{"compound": "sodium metaperiodate", "space_group": "I4₁/a, No. 88", "method": "ML-r2SCAN", "effective LO phonon energy ħω_LO [meV]": 37.4}
{"compound": "KHgSbTe₃", "space_group": "C2/c, No. 15", "method": "ML-r2SCAN+rVV10 and r2SCAN", "effective LO phonon energy ħω_LO [meV]": 12.6}
{"compound": "MnSi₂Te₂Ir", "space_group": "P2₁3, No. 198", "method": "ML-r2SCAN", "effective LO phonon energy ħω_LO [meV]": 29.6}
{"compound": "lead pyrotantalate", "space_group": "Cmmm, No. 65", "method": "ML-r2SCAN+rVV10 and r2SCAN", "effective LO phonon energy ħω_LO [meV]": 59.9}